crystal  symmetry  functional  plasmonic quality −ε1/ε2 at 633 nm
La3InNi4Pt4  P42/mmc  ML-DFT-r2SCAN  0.1